All results below come from a machine-learned surrogate that estimates what the named method would give; none is a calculation or measurement. Some random noise has been added.

We report the ML-estimated r2SCAN segregation energy (minimum dopant energy over interface sites minus its energy within the semiconductor) for a single Au interstitial at the interface of amorphous Sc0.9Hf0.1O1.55 on Si(001) (remark: an idealized interface; a learned potential made the glass) as -2.3 eV.
Note on one Zn atom in an interstitial position sitting between the RhO2 film and the Ge(111) surface (remark: an idealized interface): bulk-to-interface transfer energy (dopant energy at the best interface site minus that in the semiconductor) with ML-estimated r2SCAN is -3.06 eV.
The ML-estimated r2SCAN data give the best-site segregation energy for the Hf/Ge(110) interface with F at an interstitial site (remark: an idealized interface) as -1.3 eV.
Result for an interstitial H atom at the Mo/Si(001) interface (remark: an idealized interface), ML-estimated r2SCAN level, segregation energy per dopant atom: about -0.52 eV.
The minimum segregation energy (interface minus semiconductor interior, at the most favourable site) that ML-estimated r2SCAN assigns to an interface between Co and Si(001) containing one P atom in place of a host Si atom (remark: an idealized interface) is -0.39 eV.
ML-estimated r2SCAN dopant segregation energy (best interface site relative to the semiconductor interior, negative if the interface is preferred) for Ir (fcc) on Si(001) with a substitutional Se atom at the interface (remark: an idealized interface): about -2.42 eV.
Note on the Li_i defect sitting between the Ir2Si film and the Ge(001) surface (remark: an idealized interface): interfacial segregation energy (energy at the preferred interface site, taking the semiconductor interior as zero) with ML-estimated r2SCAN is about -1.13 eV.
The predicted segregation energy per atom (most stable interface position minus a position inside the semiconductor) for one Hf atom in an interstitial position sitting between the Sn film and the Si(001) surface (remark: an idealized interface), using ML-estimated r2SCAN, is -2.2 eV.
Evaluating the interfacial segregation energy (energy at the preferred interface site, taking the semiconductor interior as zero) for substitutional Be at the boundary between Ge(001) and a film of Sr (remark: an idealized interface) with ML-estimated r2SCAN gives -1.2 eV.
Based on ML-estimated r2SCAN, the interface segregation energy (referenced to the dopant inside the semiconductor, negative if the best interface site attracts it) for one Ru atom in an interstitial position at the interface that SiGe(110) forms with Re (remark: an idealized interface) is estimated at -2.37 eV.
What does ML-estimated r2SCAN give for the dopant segregation energy of Ti (hcp) on SiGe(001) with Sn on the Si sublattice at the interface (remark: an idealized interface)? -0.25 eV.
Within the ML-estimated r2SCAN approximation, the minimum segregation energy (interface minus semiconductor interior, at the most favourable site) for an extra O atom between lattice sites at an interface site in the NiP (relaxed from COD 1537574)/Si(110) stack (remark: an idealized interface) takes the value -1.4 eV.
Going by ML-estimated r2SCAN, the dopant segregation energy (best interface site relative to the semiconductor interior, negative if the interface is preferred) for a single Ga atom replacing Si at the interface that Si(110) forms with EuSi2 (remark: an idealized interface) should be -1.14 eV.
We consider a single Cu interstitial at the boundary between Si(001) and a film of ScRh (remark: an idealized interface), for which the ML-estimated r2SCAN segregation energy (minimum dopant energy over interface sites minus its energy within the semiconductor) is -1.1 eV.
Applied to Be occupying one Si site at the interface that Si(001) forms with amorphous Ba0.8La0.2O1.1 (remark: an idealized interface; a learned potential made the glass), ML-estimated r2SCAN gives the segregation energy per atom (most stable interface position minus a position inside the semiconductor) as -2.3 eV.
For a system consisting of one Mn atom in an interstitial position at the interface between amorphous Ta0.8Zr0.2O2.4 and SiGe3(001) (remark: an idealized interface; a learned potential made the glass), the ML-estimated r2SCAN segregation energy is -1.7 eV.
